# Estimates from a network trained on simulations for known or invented materials (not simulated directly)

ML-HSE06, on the structure from r²SCAN+U run on inverse spinel nickel aluminum oxide (No. 74) finished: electronic permittivity in HSE06 = 3.36
ML-HSE06 hybrid DFT run on BeO2Zn (No. 33) finished: electronic permittivity = 3.35
ML-HSE06 hybrid DFT run on NO3TaTi (No. 4) finished: electronic permittivity = 6.69
ML-r2SCAN meta-GGA run on AuP2 (P21/c) finished: electronic permittivity = 16.8
ML-HSE06 hybrid DFT run on MgS2Zn (No. 115) finished: electronic permittivity = 4.43
ML-r2SCAN meta-GGA run on CaCO3 (calcium carbonate) (No. 7) finished: electronic permittivity by r2SCAN = 2.65
ML-r2SCAN meta-GGA run on Al2Be3C3 (No. 5) finished: electronic permittivity = 7.58
ML-HSE06, on the structure from r²SCAN run on Cd2O3Se2Sr4Te (No. 14) finished: electronic permittivity in HSE06 = 4.90